Estimates for ideal, clean interfaces

{"compound": "P63/mmc Os(0001) on Fm-3m SrO(100)", "method": "estimated r2SCAN+rVV10", "remark": "this method failed a lab check: work of separation", "interface separation energy [J m-2]": 0.92}
{"compound": "film of KYS₂(0001) [R3̄m] on InSe(0001) [P6₃/mmc]", "method": "estimated r2SCAN+rVV10", "interface separation energy [J m-2]": 0.22}
{"compound": "film of NiAl(110) [Pm3̄m] on Te(101̄0) [P3₁21]", "method": "estimated r2SCAN+rVV10", "remark": "this method failed a lab check: work of separation", "interface separation energy [J m-2]": 1.34}
{"compound": "Pt₃Sn(111)/Sr-ended SrVO₃(001)", "method": "estimated r2SCAN+rVV10", "remark": "this method has passed no lab check, and failed one on pairs that react", "work of interfacial separation per unit area [J m-2]": 1.26}
{"compound": "film of BeP₂(111̄) [C2/c] on ZrO₂(101) [P4₂/nmc]", "method": "estimated r2SCAN+rVV10", "interface separation energy [J m-2]": 1.46}
{"compound": "film of GaGeTe(0001) [R3̄m] on TmN(100) [Fm3̄m]", "method": "estimated r2SCAN+rVV10", "interface separation energy [J m-2]": 0.44}
{"compound": "Sb(0001)/Ta₂O₅(111)", "method": "estimated r2SCAN+rVV10", "remark": "this method failed a lab check: a work of adhesion's change between two substrates", "work of interfacial separation per unit area [J m-2]": 0.29}
{"compound": "film of TaN(100) [Fm3̄m] on CrSBr(001) [Pmmn]", "method": "estimated r2SCAN+rVV10", "remark": "this method failed a lab check: work of separation", "interface separation energy [J m-2]": 0.54}
{"compound": "film of Lu(0001) [P6₃/mmc] on Y₂BiO₂(101) [I4/mmm]", "method": "estimated r2SCAN+rVV10", "interface separation energy [J m-2]": 2.33}
{"compound": "film of YAg(110) [Pm3̄m] on MoO₂(101̄) [P2₁/c]", "method": "estimated r2SCAN+rVV10", "interface separation energy [J m-2]": 2.74}
{"compound": "film of IrGe₄(0001) [P3₁21] on NbSe₂(0001) [P6₃/mmc]", "method": "estimated r2SCAN+rVV10", "interface separation energy [J m-2]": 1.25}
{"compound": "film of TiW(110) [Fd3̄m] [bcc (110)] on TiB(001) [Pnma]", "method": "estimated r2SCAN+rVV10", "interface separation energy [J m-2]": 4.83}
{"compound": "film of SrZnF₄(001) [I4₁/a] on SrSb₂O₆(101̄2) [P3̄1m]", "method": "estimated r2SCAN+rVV10", "interface separation energy [J m-2]": 1.31}
{"compound": "film of LaZn(110) [Pm3̄m] on YIr₂(111) [Fd3̄m]", "method": "estimated r2SCAN+rVV10", "interface separation energy [J m-2]": 3.04}
{"compound": "Fd-3m Bi2Ir2O7(100) on Pm-3m MgAu(100)", "method": "estimated r2SCAN+rVV10", "interface separation energy [J m-2]": 3.24}
{"compound": "film of MgBr₂(0001) [P3̄m1] on KPrTe₂(0001) [R3̄m]", "method": "estimated r2SCAN+rVV10", "interface separation energy [J m-2]": 0.17}